compound	space group	case	functional	remark	result
SiO$_2$/HfO$_2$ (amorphous, oxide dipole layer with Ti/Lu = 50/50)	-	-	ML-r2SCAN	a learned potential made the glass; this method failed a lab check; the HfO2 is largely crystalline	Vth change -0.088 V
amorphous SiSrON (26.7 at.% Si, 13.1 at.% Sr, 47.5 at.% O and 12.6 at.% N)	-	-	ML-r2SCAN	a learned potential made the glass	predicted band gap including tail states 3.47 eV
single-layer BiOBr/VSe$_2$	-	-	ML-r2SCAN+rVV10	-	work of adhesion W$_{adh}$ for rigid separation 0.24 J/m²
GaAlO$_3$	R32	N$_{\mathrm{O}}$	ML-r2SCAN with HSE06 band edges	further charges may be stable	(0/1+) defect level above the top of the valence band 1.49 eV
AgTaO$_3$–YAlO$_3$ heterointerface, (001) orientation, at the in-plane lattice constant of SrTiO$_3$	-	-	an ML model of a dielectric-dependent hybrid with spin–orbit coupling	this method failed a lab check	ΔE$_c$ (YAlO$_3$ relative to AgTaO$_3$) 2.93 eV
amorphous SiMgBON (28.4 at.% Si, 7.2 at.% Mg, 6.8 at.% B, 24.2 at.% O and 33.4 at.% N)	-	-	ML-r2SCAN	a learned potential made the glass	dielectric constant κ (static) 7.37
SiS$_6$	P-1	(001) surface plane	ML-r2SCAN+rVV10	-	ionization potential 6.16 eV
Ba in the Rh matrix (T = 450 K)	-	-	ML-r2SCAN	-	free energy of grain boundary segregation -2.18 eV